ML-r2SCAN+rVV10 predicts that Fr₂TlAsCl₆ (R3, no. 146) has a CB1–CB2 separation of 0.05 eV. ML-r2SCAN+rVV10 gives Si₁₄H₁₀O₂ (P1̄, no. 2) a CB1–CB2 separation of 0.24 eV. ML-r²SCAN predicts that Cu5V3O12F (R-3m) has a CB1–CB2 separation of 0.04 eV. ML-r2SCAN+rVV10 predicts that C₁₃H₁₀S₄O₄ (P1̄, no. 2) has a CB1–CB2 separation of 0.08 eV. ML-r²SCAN gives RaGaTaO₅ (C2/c, no. 15) a CB1–CB2 separation of 0.30 eV. ML-r2SCAN+rVV10 predicts that C₁₃H₁₂Br₂Zn₅ (P2₁, no. 4) has a CB1–CB2 separation of 0.08 eV. ML-r2SCAN+rVV10 gives C₁₀H₁₂N₄O₅S₂Zn (C2/c, no. 15) a CB1–CB2 separation of 0.02 eV. ML-r2SCAN+rVV10 predicts that K₂CaSnCl₆ (R3̄, no. 148) has a CB1–CB2 separation of 0.32 eV. ML-r²SCAN gives Mg₂LiFrH₆ (Fm3̄m, no. 225) a CB1–CB2 separation of 1.44 eV. ML-r2SCAN+rVV10 gives C₂₀H₁₇SnN (P1̄, no. 2) a CB1–CB2 separation of 0.05 eV. ML-r²SCAN gives Rb₃CaNpZnO₆ (C2/m, no. 12) a CB1–CB2 separation of 0.17 eV. ML-r²SCAN predicts that KAsF₆ (P4₂/mcm, no. 132) has a CB1–CB2 separation of 0.66 eV. ML-r²SCAN gives NaYGe5S8 (Cmcm) a CB1–CB2 separation of 0.04 eV. ML-r2SCAN+rVV10 predicts that K8La3Sm4LuSe16 (Pccm) has a CB1–CB2 separation of 0.02 eV. ML-r2SCAN+rVV10 predicts that C₉H₇FO (P1̄, no. 2) has a CB1–CB2 separation of 0.09 eV. ML-r²SCAN predicts that Ra₂LuTaO₆ (Fm3̄m, no. 225) has a CB1–CB2 separation of 0.01 eV. ML-r²SCAN gives SrHgBr₄ (I4₁/a, no. 88) a CB1–CB2 separation of 1.24 eV. ML-r²SCAN gives Fr₃KCd₂H₈ (P3̄m1, no. 164) a CB1–CB2 separation of 0.49 eV. ML-r2SCAN+U predicts that Na₂CaO₂ (Immm, no. 71) has a CB1–CB2 separation of 3.25 eV. ML-r²SCAN gives CuZnPS4 (I-4) a CB1–CB2 separation of 0.50 eV. ML-r²SCAN predicts that LaCrN₃ (Pmc2₁, no. 26) has a CB1–CB2 separation of 0.18 eV. ML-r²SCAN gives Na₃LiNp₂N₆ (C2/m, no. 12) a CB1–CB2 separation of 0.25 eV. ML-r2SCAN+rVV10 gives CdSnAsP (I212121) a CB1–CB2 separation of 1.29 eV. ML-r2SCAN+rVV10 gives Cs₂UO₂Br₄ (P2₁/c, no. 14) a CB1–CB2 separation of 0.02 eV. ML-r²SCAN predicts that Y₂O₂(O₂) (P1, no. 1) has a CB1–CB2 separation of 0.67 eV. ML-r2SCAN+rVV10 gives ordered Hg₀.₅Cd₀.₅Te (P3m1, no. 156) a CB1–CB2 separation of 1.80 eV. ML-r²SCAN gives Ru2Ge3 (Pbcn) a CB1–CB2 separation of 0.00 eV. ML-r²SCAN gives ErHP4O12 (P21/c) a CB1–CB2 separation of 0.67 eV. ML-r2SCAN+rVV10 gives ordered K₀.₇₅Na₀.₂₅Br (I4/mmm, no. 139) a CB1–CB2 separation of 1.09 eV. ML-r2SCAN+rVV10 gives AsH₃₀WC₂₇N₅O₆ (P1̄, no. 2) a CB1–CB2 separation of 0.11 eV. ML-r2SCAN+rVV10 predicts that H7C15O2F6 (P3m1) has a CB1–CB2 separation of 1.46 eV. ML-r²SCAN gives CdTiS3 (R-3c) a CB1–CB2 separation of 0.04 eV.